Q: What does ML-DFT (r2SCAN) give for CuSb2Zn9 in P4/mmm?
A: The imaginary part of the interband dielectric function at 3 eV is 13.3.